Estimates, from a fitted model

compound | ML-estimated Young's modulus [gigapascals]
LiSc3Cu3 is 60
Nb2.38Mn0.62 is 147
Nb0.3V0.7N is 395
Ga0.7Al0.3Fe3N is 313
CrGe2 is 206
YAlFe is 116
Tm0.92Ce0.08 is 63
Tm0.9Ho0.1N is 310
monoclinic Mo6C5 (C2/m, no. 12) is 449
Fe3.5Ge0.5N0.86 is 197
orthorhombic Gd2S5 (Pmmn, no. 59) is 84
TiB1.576N0.394 is 519
Na2CS is 28.8
Ti0.16W0.84C is 593
cubic Dy3Nb0.87Ta0.13O7 (Fm-3m, no. 225) is 202
Tb0.1Eu0.9 is 21.3
Zr0.01Zn2.99Bi0.53Sb1.47 is 46.0
sodium plumbate is 101
MgTa2SnO8 is 230
LuScGe2O7 is 165
BaTi4Cu3O12 is 235
Re8C7 is 585
NiB2 is 294
Sc3FeO is 135
Mg2MoB4 is 276
hexagonal SrGa0.49Zn0.51Ge (P6/mmm, no. 191) is 85
Pt0.8Rh0.2 is 200
As2CaCu is 76
hexagonal BaYScZn3O7 (P63mc, no. 186) is 146
Ba2LiFeSi2 is 53
Ti0.07V0.93C is 446
Ta0.56Zr0.44C is 499